Machine-learning estimates, not calculations

formula	theory	remark	result
hexagonal Ti3AlC2(0001) on monoclinic TaSb2(10-1)	ML-r²SCAN+rVV10	-	work of separation (WoS) 2.7 J/m²
orthorhombic AgCuS(001) on cubic ThO2(111)	ML-r²SCAN+rVV10	-	work of separation (WoS) 0.9 J/m²
Pm-3n Mo3Ga(111) on C2/m NbAs2(10-1)	ML-r²SCAN+rVV10	-	work of separation (WoS) 3 J/m²
molybdenum disilicide-structured WSi2(110)–Rh(111) interface	ML-r²SCAN+rVV10	this method has passed no lab check, and failed one on pairs that react	interfacial cleavage energy 4.9 J/m²
Im-3m Mo(110) on Pnma ZrPtGe(001)	ML-r²SCAN+rVV10	-	work of separation (WoS) 4.1 J/m²
cubic InSb(110) on rhombohedral NaTmS2(10-14)	ML-r²SCAN+rVV10	-	work of separation (WoS) 0.5 J/m²
tetragonal CdSiAs2(110) on trigonal CaMg2N2(10-11)	ML-r²SCAN+rVV10	-	work of separation (WoS) 0.8 J/m²
tetragonal SnO2(100) on cubic VFeSb(110)	ML-r²SCAN+rVV10	-	work of separation (WoS) 2.4 J/m²